{"formula": "interface between Zr3In and a-Al2O3, interfacial oxygen 4.5 nm⁻²", "xc": "ML-r2SCAN", "remark": "a learned potential made the glass", "rigid work of separation [J/m²]": 2.68}
{"formula": "Al25As17Se58 glass", "xc": "ML-r2SCAN", "remark": "a learned potential made the glass", "DC dielectric constant": 9.8}
{"formula": "DyYO3", "sg": "No. 73", "case": "Y self-interstitial", "xc": "ML-HSE06", "remark": "further charges may be stable; 4f levels left out", "trap level Et − Ev (+1/0) [eV]": 4.87}
{"formula": "ZnAu3Sr2", "sg": "No. 69", "xc": "ML-r2SCAN", "E_f [eV atom⁻¹]": -0.71}
{"formula": "Bi2MgSr", "sg": "No. 129", "xc": "ML-r²SCAN+rVV10", "intraband plasma frequency [eV]": 4.25}
{"formula": "(SiO2)0.599(Nb2O5)0.198(PbO)0.204 glass", "xc": "ML-r²SCAN+rVV10", "remark": "a learned potential made the glass", "mass per unit volume [g/cm³]": 3.95}
{"formula": "HoHCl2", "sg": "No. 194", "xc": "ML-r²SCAN+rVV10", "mean κ_lat at 300 K with no phonon–isotope scattering (r2SCAN phonon BTE) [W/(m·K)]": 13.1}
{"formula": "non-crystalline Fe37Co28Ta4B31", "xc": "ML-r2SCAN", "remark": "a learned potential made the glass; the modulus is about 15% above a fully relaxed glass's", "elastic modulus [GPa]": 207}